Estimates, from a fitted model

compound | ML-estimated band-gap energy [eV]
Eu2Ti0.4Si1.6O7 | 3.3
Ca0.97Ba0.03ClF | 7.9
Hg2.25Mg0.75S2Cl2 | 2.8
Al2Ag2Bi2Cl8O3 | 2.9
ErCd3P3 | 1.1
Ge2As2Te2Se3 | 0.9
Mo0.5W0.5S0.62Se1.38 | 1.7
ILa3Pb2S8 | 1.8
Rb4CdI6 | 4.1
Cs2SnI0.7Cl5.3 (Fm-3m) | 3.2
Ca4Fe6P4O15 | 2.3
LaAgZrS4 | 1.8
Sm2HoSbO6 | 3.2
Al3H12Pr | 3.9
Mn1.92Fe0.08SiO4 | 4.7
Ba0.95Sr0.05LiP | 1.6
BaO3 | 3.7
Zn0.9Ba0.1Co2S4 | 0.8
hexagonal LiBr0.83I0.17 (P63mc) | 6.2
triclinic NaH2(IO3)3 (P1) | 4.2
K3Ta2PSe11 | 1.7
FeTe0.25Se0.75 | 0.70
CaSnO1.65Se1.35 | 1.8
Ba6Y3Al3Bi4Se21 | 1.6
Gd6NbCrSO15 | 3.0
Fe2BAs3O12 | 3.1
Na2Si0.4Ge1.6Hg3S8 | 2.7
ZrS0.65Se1.35 | 1.3
Rb2SiSe3 | 2.7
NaSr4NdO6 | 4.9
Ag2HgGeTe4 | 0.39
KNaTb2I6O19 | 4.1